Machine-learning estimates, not calculations

Compound	Method	Remark	Interfacial work of separation [J m-2]
Fddd TiGe2(001) on Fm-3m Al(111)	ML-r²SCAN+rVV10	-	2.52
Fe3C(110) (Pnma) on ZrRu(111) (Pm-3m)	ML-r²SCAN+rVV10	-	4.54
Ga(010) in contact with SrVO3(110) (cubic perovskite type)	ML-r²SCAN+rVV10	this method has passed no lab check, and failed one on pairs that react	0.99